Machine-learning estimates, not calculations

Q: What does surrogate HSE06 give for Mo on In's site next to Te on O's site in bixbyite In2O3?
A: The binding energy (positive if they attract) (Mo_In(+2) + Te_O(0) → Mo_In–Te_O(+2)) is 0.34 eV.

Q: What does ML-estimated HSE06 give for the 1NN complex of the Ni_i defect with the In-on-Ga substitution in beta-Ga2O3 (C2/m)?
A: The binding energy at E_F = the host's own trapped hole's level is -0.04 eV.

Q: What does estimated HSE06 give for the C_N-In_B pair in BN (F-43m)?
A: The binding energy (positive if they attract) (C_N(+1) + In_B(0) → C_N–In_B(+1)) is 1.16 eV.

Q: What does ML-estimated HSE06 give for a complex of Be at a Hf site and a missing O atom in monoclinic HfO2 (P21/c)?
A: The binding energy for E_F pinned at the host's own trapped hole's level is 0.93 eV.

Task: estimate the ML-predicted HSE06 result for I on Te's site next to Sn on Cd's site in cubic CdTe.
Answer: binding energy with the Fermi level at the conduction band's bottom 0.41 eV

Task: estimate the estimated HSE06 result for Ga on Al's site next to interstitial N in θ-Al2O3.
Answer: binding energy for Ga_Al(0) + N_i(0) → Ga_Al–N_i(0) -0.09 eV

Task: estimate the ML-HSE06 result for interstitial O and one Mg atom in place of a host Hf atom side by side in HfZrO4 (Pc) (an ordered alloy).
Answer: binding energy (positive if they attract) (Mg_Hf(0) + O_i(0) → Mg_Hf–O_i(0)) 1.7 eV

Q: What does ML-HSE06 give for the Ge_Ga-Hf_Ga complex in wurtzite GaN?
A: The binding energy (Fermi level at the valence band's top) is -0.44 eV.

Task: estimate the ML-estimated HSE06 result for substitutional magnesium on the silicon sublattice paired with a niobium atom occupying a silicon site in low quartz (SiO2).
Answer: binding energy associated with Mg_Si(-2) + Nb_Si(0) → Mg_Si–Nb_Si(-2) 0.35 eV

Q: What does ML-HSE06 give for Ti on Si's site next to interstitial Na in hafnon, HfSiO4?
A: The reaction energy gain for Ti_Si(-2) + Na_i(-1) → Ti_Si–Na_i(-3) is 0.35 eV.

Q: What does ML-estimated HSE06 give for C on Si's site next to Ge on C's site in 4H-SiC (P63mc)?
A: The pair binding energy for a Fermi level at mid-gap is 1.46 eV.

Q: What does ML-estimated HSE06 give for Mo at a site normally held by Zr immediately neighbouring the Zn-on-Zr substitution in monoclinic ZrO2?
A: The binding energy (positive if they attract) (Fermi level at the conduction band's bottom) is -0.19 eV.

Task: estimate the surrogate HSE06 result for C occupying one O site as a nearest neighbour of a single In atom replacing Y in cubic Y2O3 (Ia-3).
Answer: charge-conserving binding energy for C_O(0) + In_Y(0) → C_O–In_Y(0) 0.93 eV

Task: estimate the ML-estimated HSE06 result for a single Si atom replacing In with B occupying one Zn site as its nearest neighbour in InGaZnO4 (P2/m) (an ordered alloy).
Answer: binding energy (positive if they attract) (B_Zn(+1) + Si_In(+1) → B_Zn–Si_In(+2)) 0.02 eV

Q: What does ML-estimated HSE06 give for S on Ge's site next to interstitial Li in germanium?
A: The neutral-state association energy is 0.61 eV.

Q: What does estimated HSE06 give for the Zr_Ga substitutional defect in the first coordination shell of substitutional As on the P site in 3C-GaP?
A: The binding energy (positive if they attract) (As_P(0) + Zr_Ga(-1) → As_P–Zr_Ga(-1)) is 0.2 eV.

Task: estimate the ML-predicted HSE06 result for As on In's site next to As on In's site in ZB InP.
Answer: binding energy for all-neutral constituents 0.36 eV

Q: What does ML-predicted HSE06 give for Br on O's site next to Mg on Sn's site in rutile SnO2 (P42/mnm)?
A: The binding energy of the +1 complex is 2.13 eV.

Task: estimate the ML-predicted HSE06 result for tin on the germanium site paired with an extra, interstitial nickel atom in rutile GeO2.
Answer: charge-conserving binding energy for Sn_Ge(0) + Ni_i(0) → Sn_Ge–Ni_i(0) 0.15 eV

Q: What does ML-estimated HSE06 give for a Ga_Ge substitution paired with interstitial cobalt in zinc-blende SiGe (F-43m) (an ordered alloy)?
A: The binding energy (positive if they attract) (Ga_Ge(-1) + Co_i(+1) → Ga_Ge–Co_i(0)) is 0.51 eV.

Task: estimate the surrogate HSE06 result for a vacant Ti site and one C atom in place of a host O atom side by side in anatase TiO2.
Answer: defect-pair binding energy for C_O(+4) + v_Ti(-4) → C_O–v_Ti(0) 3.66 eV

Q: What does ML-estimated HSE06 give for the Zr-on-Si substitution immediately neighbouring Nb occupying one Si site in β-Si3N4 (P63/m)?
A: The defect-pair binding energy for Nb_Si(+1) + Zr_Si(0) → Nb_Si–Zr_Si(+1) is 0.22 eV.